Machine-learning estimates, not calculations

{"compound": "wurtzite AlN", "space_group": "P63mc", "system": "Be_Al substitutional defect with Se at a site normally held by N as its nearest neighbour", "method": "surrogate HSE06", "remark": "shallow levels aren't counted", "distance of the +2/0 level below the conduction band [eV]": 4.88}
{"compound": "2H-MoS2", "system": "W on Mo's site next to interstitial Mo", "method": "ML-HSE06", "binding energy when E_F lies at mid-gap [eV]": 0.12}